Values estimated by a neural network for real and hypothetical materials:

Task: estimate the ML-r²SCAN with HSE06 band edges result for a Cl substitutional on O (Cl$_{\mathrm{O}}$) in strontium orthotellurate (No. 14) (in the growth environment that most promotes this defect) (remark: further charges may be stable).
Answer: midgap formation energy 2.02 eV